Pd5Ni2GaAl6Lu [P21], V_Lu (q = 0), μ_Lu at the Lu-rich limit / ML-r2SCAN / defect formation energy: 3.42 eV
CoTi3Sr2O7 [Cmcm], V_O (q = 0), μ_O at the O-rich limit / ML-r2SCAN+U / defect formation energy: 5.84 eV
CaBaB4C4 [P2/c], V_Ca (q = 0), μ_Ca at the Ca-rich limit / ML-r2SCAN / defect formation energy: 4.66 eV
Mn2CGa [P63/mmc], V_C (q = 0), μ_C at the C-rich limit / ML-r2SCAN / defect formation energy: 0.77 eV